1. orthorhombic Sc5Pd4In (Immm): ML-r²SCAN G 36.3 GPa
2. rhombohedral ZnSnO3 (zinc tin trioxide) (R3c), Sb incorporated on the Sn sublattice: ML-HSE06 (remark: further charges may be stable) (+1/0) defect level above the top of the valence band 3.18 eV
3. CaSeF (C2/m), (111) surface, from the bulk band edges: ML-r²SCAN VBM depth below vacuum 4.92 eV
4. aluminum silicon oxynitride glass (Al0.54Si0.46O1.073N0.438): ML-r²SCAN (remark: a learned potential made the glass) predicted Eg (with band tails) 3.49 eV